Estimated by a model fitted to DFT

compound; space group; case; theory; result
rhombohedral LiTaO3; -; diffusing Ca interstitials in charge state +2; ML-estimated r2SCAN; diffusion barrier 2.04 eV
AlN; -; +2 state of Ag in interstitial configuration, wurtzite; ML-predicted r2SCAN; long-range migration barrier 1.03 eV
ZrO2; P42/nmc; diffusing As interstitials, q = +3, tetragonal; surrogate r2SCAN; long-range migration barrier 1.89 eV
fluorite-type CoSi2; -; Mo_Si–V_Si complex; ML-predicted r2SCAN; long-range migration barrier 2.13 eV
Ge; -; -1 state of the I_Ge-V_Ge pair, diamond-cubic; estimated r2SCAN; activation energy for migration 1.34 eV
SiC; P63mc; Mg hopping via vacancies, 4H, on C's site, paired with a vacancy of C, charge -2; surrogate HSE06; rate-limiting migration barrier 4.34 eV
fcc Au; -; vacancy-mediated F_Au (V_Au partner); estimated r2SCAN; migration barrier 0.45 eV
TiO2; I41/amd; Lu interstitial in charge state +3, anatase; estimated r2SCAN; hopping barrier for long-range diffusion 1.41 eV
ZrSiO4; I41/amd; migration of interstitial Sn, zircon-type, charge +4; ML-predicted r2SCAN; diffusion barrier 1.3 eV
HfO2; P21/c; N on O moving with a neighbouring V_O in the -1 charge state, monoclinic; estimated r2SCAN; migration enthalpy 3.03 eV
ZnS; F-43m; Ga migration by the interstitial mechanism, zinc-blende, charge -1; ML-r2SCAN; kinetic barrier to long-range diffusion 1 eV
rutile SnO2; -; Sc interstitial, q = +1; surrogate HSE06; migration barrier 1.04 eV
YF3; Pnma; interstitial Ga atom carrying total charge +1, orthorhombic; ML-HSE06; migration barrier 0.89 eV
GaSb; F-43m; Br migration by the interstitial mechanism, zinc-blende, charge +1; ML-predicted HSE06; long-range migration barrier 1.11 eV
GeO2; P42/mnm; Sr migration by the vacancy mechanism, rutile, on Ge's site, paired with a vacancy of Ge, charge -6; surrogate HSE06; migration energy 2.61 eV
zinc-blende ZnSe; -; -2 state of the C interstitial; estimated r2SCAN; migration barrier 1.03 eV